Estimates, from a fitted model

Columns: ML-estimated enthalpy of formation [eV/atom]; ML-estimated bulk modulus [GPa]; ML-estimated volume per atom [Å³]
Cd2Rb | -0.12, 16.9, 33.3
Co7Mn9Ce | -0.16, 128, 13.24
InCl3 | -1.40, 13.4, 26.5
HfSn3 | -0.32, 84, 23.2
Ti7Sm9O27 | -3.65, 180, 12.03
K2H2SO5 | -1.77, 26.9, 13.54
CeAl4 | -0.39, 78, 20.6
CoRbO2 | -1.47, 62, 16.26